Surrogate-model predictions

{"formula": "YCu5(0001)/SiO2(101) [I-42d] junction", "xc": "ML-r2SCAN+rVV10", "remark": "this method failed a lab check: work of separation", "work of separation per unit area [J/m²]": 2.55}
{"formula": "InSb(111)A/InS(010) junction", "xc": "ML-r2SCAN+rVV10", "work of separation per unit area [J/m²]": 1}
{"formula": "NbP(001)/La2O2S(0001) junction", "xc": "ML-r2SCAN+rVV10", "remark": "this method failed a lab check: work of separation", "work of separation per unit area [J/m²]": 2.08}
{"formula": "Ibam Ba2ZnBi2(110) on P-3m1 CaZn2As2(0001)", "xc": "ML-r2SCAN+rVV10", "work of separation per unit area [J/m²]": 0.7}
{"formula": "Pt(110)/Cs2P3(001) junction", "xc": "ML-r2SCAN+rVV10", "remark": "this method failed a lab check: work of separation", "work of separation per unit area [J/m²]": 0.67}
{"formula": "Pm-3m BaMoO3(110) on Pm-3m NbRh3(110)", "xc": "ML-r2SCAN+rVV10", "work of separation per unit area [J/m²]": 2.66}
{"formula": "Pbam Pb3O4(110) on Fd-3m Ge(111)", "xc": "ML-r2SCAN+rVV10", "work of separation per unit area [J/m²]": 1.06}
{"formula": "hexagonal CdSe(0001)A/TlInTe2(100) junction", "xc": "ML-r2SCAN+rVV10", "work of separation per unit area [J/m²]": 0.51}
{"formula": "In(101)/ZrSi(001) junction", "xc": "ML-r2SCAN+rVV10", "work of separation per unit area [J/m²]": 1.64}
{"formula": "Cu2O(111)/Sc2O2S(0001) junction", "xc": "ML-r2SCAN+rVV10", "work of separation per unit area [J/m²]": 1.19}
{"formula": "CaTi2O4(021)/Re(10-10) junction", "xc": "ML-r2SCAN+rVV10", "work of separation per unit area [J/m²]": 3.48}
{"formula": "TiTe2(0001)/GaP(111)B junction", "xc": "ML-r2SCAN+rVV10", "remark": "this method failed a lab check: work of separation", "work of separation per unit area [J/m²]": 0.48}